Estimates, from a fitted model

# ML-estimated highest phonon frequency [cm⁻¹]; ML-estimated thermal conductivity [W/(m K)]; ML-estimated bulk modulus [GPa]
NaAuTi2, 310 17.0 68
ScV4O8, 710 4.26 191
Li2Cu4B4O11, 1400 4.57 69
cubic Sm2Ti2S7 (Fd-3m), 380 0.81 86
Rb4Na3TeAsS8, 440 0.57 19.0
CeNi12Ru4, 310 13.0 207
Ti3Si2Te6, 460 1.35 41.3
CsYbNb2O7, 890 1.86 89
Te0.25Pt0.75S, 340 8.4 62
SrSmO3, 620 2.32 109
YKLaAgO4, 570 1.93 86
Sb0.45Ta2.55O7F, 1000 2.47 177
Hf2Re3Co6, 310 10.4 253
Tm3Ga2P5O20, 1200 3.24 112
Y4In6S15, 360 1.54 70
Sm2NiO4, 670 2.97 147
AgTe2Cl, 200 0.53 28.3
Sr0.05Ba0.95HF, 830 1.85 41.0
TbCeO3, 520 2.78 141
Sc0.98Mg0.02As, 240 12.6 85
K8LaCd5P7, 270 1.17 32.2
Ca3Mg3N4, 550 6.1 97
TlCu1.46Fe0.54Se2, 230 0.84 39.5
orthorhombic TlOCN (Pnma), 2000 1.28 21.0
Ag3Ge6Rh2Br21, 310 0.56 15.1
Nd2HoO2, 380 10.4 69
Rb2Hg3S4, 340 0.54 25.7
monoclinic Cu2SeO3 (P2_1/c), 740 1.72 48.7
Cs2K2H7F11, 1800 0.88 16.3
ZnBr, 270 3.25 18.8
CsTa(SiO3)3, 1200 2.45 81
In2Cd3S6, 360 1.93 58